Neural-network predictions for known or invented materials (not calculations)

Formula & Symmetry & Case & Method & Formation energy [eV] \\
\hline
Ir4 Mg2 Pt2 V1 & Immm & neutral iridium monovacancy, Ir-rich growth conditions & ML-DFT-r2SCAN & 1.6 \\